Rough figures, taken from calculations and perturbed at random.

Estimated energy barrier for migration along [0 0 1] for Ni_i migration in rutile GeO2 (doubly positive, unpaired electrons: 2) (remark: By the program's test, r2SCAN's top is a crossing of two electronic states, and not a smooth saddle) (approximate r2SCAN): about 1.12 eV.
When vacancy-assisted diffusion of substitutional Pd on Ni sites in fcc Ni is treated with approximate r2SCAN, the ΔEm for 3D migration is about 1.97 eV.
The Em in the (0 0 1) plane that approximate HSE06 assigns to Na_i migration in wurtzite ZnO (singly positive) is about 0.6 eV.
[approximate HSE06] The ΔEm for 3D migration for vacancy-assisted diffusion of substitutional Ga on Si sites in diamond-cubic Si (singly negative, unpaired electrons: 2) is about 1.83 eV.
In approximate HSE06, the Em in the (0 0 1) plane associated with Mg_i migration in bulk 2H-WSe2 (doubly positive) is 1.1 eV.
As for S_i migration in α-quartz SiO2 (net charge 0), the energy barrier for migration along [0 0 1] with approximate HSE06 comes out at 1.1 eV.
For vacancy-assisted diffusion of substitutional C on O sites in tetragonal SnO (net charge 0), we find the approximate HSE06 Em in the (0 0 1) plane to be 1.11 eV.
Approximate HSE06 predicts the ΔEm for 3D migration for vacancy-assisted diffusion of substitutional P on As sites in zinc blende AlAs (singly positive) (remark: The lowest form's or the saddle's largest moves, in the smaller cell and then in HSE06, add up to over 0.8 Å, so HSE06's value is less sure) to be about 2.74 eV.
Within approximate r2SCAN, the ΔEm for 3D migration for vacancy-assisted diffusion of substitutional Al on Zn sites in zinc blende ZnSe (singly negative) comes to about 1.50 eV.
Approximate HSE06 ΔEm for 3D migration for C_i migration in zinc blende GaAs (net charge 0, unpaired electrons: 2) (remark: The search reached its limit of time before it had tried every likely hop, so a lower path is likelier than usual; If the spin changes on the way, to 0 unpaired electrons, the barrier in r2SCAN could be as low as 0.86 eV; If the spin changes on the way, to 0 unpaired electrons, the barrier in HSE06 could be as low as 0.87 eV): about 1.01 eV.
For reference, the approximate HSE06 ΔEm for 3D migration for F migration by the vacancy mechanism in MgO (Fm-3m, rock-salt, on O's site, paired with a vacancy of O, charge +3) (remark: The guest and the vacancy have formal charges of one sign, so they may repel, and be kept together only by the definition) is 1.5 eV.
As for S migration by the vacancy mechanism in MgO (Fm-3m, rock-salt, on O's site, paired with a vacancy of O, charge 0), the ΔEm for 3D migration with approximate HSE06 comes out at 5.0 eV.
The predicted ΔEm for 3D migration for H_i migration in zinc blende CdTe (singly negative), using approximate r2SCAN, is 0.96 eV.
